Surrogate-model predictions for materials that may not exist (not calculations).

At the ML-r²SCAN level, a solid solution of tantalum in nickel at a temperature of 400 K shows a free energy of grain boundary segregation of -0.52 eV. At the ML-r²SCAN level, a solid solution of magnesium in silver at a temperature of 900 K shows a free energy of grain boundary segregation of -0.13 eV. According to ML-r²SCAN, a solid solution of rhenium in aluminum at a temperature of 900 K has a free energy of grain boundary segregation of -0.29 eV. According to ML-r²SCAN, a solid solution of gallium in aluminum at a temperature of 550 K has a free energy of grain boundary segregation of -0.23 eV.